Rough figures, taken from calculations and perturbed at random.

Modelling TiSi$_{2}$(001) [Fddd] on top of hexagonal MnTe(0001) (remark: this method failed a lab check: a barrier's change between two metals on one substrate) with approximate r2SCAN+rVV10 with HSE06 band edges, one finds that the n-type Schottky barrier height is about 1.0 eV.
At the approximate r2SCAN with HSE06 band edges level, the n-type Schottky barrier height for diamond(001) with a CuTe overlayer (remark: this method failed its lab check) is about 4.3 eV.
The approximate r2SCAN+rVV10 with HSE06 band edges value of the n-type Schottky barrier height for hexagonal Zr$_{5}$Al$_{3}$C(10$\bar{1}$0) on top of orthorhombic LaAsTe(001) (remark: this method failed a lab check: a barrier's change between two metals on one substrate) is 0.0 eV.
Within approximate r2SCAN with HSE06 band edges, the n-type Schottky barrier height for 4H-SiC(0001) with a VSb$_{2}$ overlayer (remark: this method failed its lab check) comes to 1.1 eV.
The approximate r2SCAN+rVV10 with HSE06 band edges prediction for the n-type Schottky barrier height of orthorhombic Pd$_{3}$B(010) on top of orthorhombic LaInO$_{3}$(110) (remark: this method failed a lab check: a barrier's change between two metals on one substrate) is 2.09 eV.
The short answer is that the approximate r2SCAN with HSE06 band edges n-type Schottky barrier height for 3C-SiC(110) with a CoPt$_{3}$ overlayer (remark: this method failed its lab check) is 1.4 eV.
Using approximate r2SCAN with HSE06 band edges, we find that the n-type Schottky barrier height for c-BN(001) with an YPt$_{3}$ overlayer (remark: this method failed its lab check) is about 4.0 eV.
Note on Si(110) with a Ti$_{3}$Pd$_{5}$ overlayer (remark: this method failed its lab check): n-type Schottky barrier height with approximate r2SCAN with HSE06 band edges is 0.40 eV.
The value we adopt for the approximate r2SCAN with HSE06 band edges n-type Schottky barrier height of Ti2Pd3 on SiGe(110) (remark: this method failed its lab check) is 0.44 eV.
The n-type Schottky barrier height for CdSe(0001) with a PtSi overlayer (remark: this method failed a lab check: a barrier's change between two contacts on one III–V crystal; this method failed a lab check: a barrier's change between two nitrides or other such compounds on Si or Ge), according to approximate r2SCAN with HSE06 band edges, is about 0.54 eV.
At the approximate r2SCAN+rVV10 with HSE06 band edges level, the n-type Schottky barrier height for cubic Fe(110) on top of orthorhombic Si$_{2}$N$_{2}$O(100) (remark: this method failed a lab check: a barrier's change between two metals on one substrate) is about 3.63 eV.
The approximate r2SCAN+rVV10 with HSE06 band edges number for the n-type Schottky barrier height of Ta(110)/HfO$_{2}$($\bar{1}$11) (baddeleyite structure) is 1.42 eV.
In this work, the n-type Schottky barrier height for P4/nmm ZrS(001) on F-43m GaSb(110) (remark: this method failed a lab check: a barrier's change between two metals on one substrate) at the approximate r2SCAN+rVV10 with HSE06 band edges level is about 0.5 eV.
Within approximate r2SCAN with HSE06 band edges, the n-type Schottky barrier height for TaCr2 on ZnTe(001) (remark: this method failed its lab check) comes to 1.37 eV.
